ML estimates for real and hypothetical materials (not simulated directly):

ML-r²SCAN+rVV10 gives As2In4Se3 [P2_1] an enthalpy of formation of -0.5 eV atom⁻¹.

ML-r²SCAN+rVV10 gives In3La12Y [P4/mmm] an enthalpy of formation of -0.3 eV atom⁻¹.

ML-r2SCAN predicts that LaAuZn3 [Cmcm] has an enthalpy of formation of -0.5 eV atom⁻¹.

ML-r2SCAN gives F13Pb2 [Pm] an enthalpy of formation of -1.2 eV atom⁻¹.

ML-r2SCAN predicts that P4Rh6Sr [P1] has an enthalpy of formation of -0.9 eV atom⁻¹.

ML-r²SCAN+rVV10 predicts that BiNaSSe [R3m] has an enthalpy of formation of -0.9 eV atom⁻¹.

ML-r2SCAN predicts that CLa2Mg2Si2 [C2/m] has an enthalpy of formation of -0.4 eV atom⁻¹.

ML-r²SCAN+rVV10 predicts that MoO18Pt3Se6 [C2/c] has an enthalpy of formation of -0.9 eV atom⁻¹.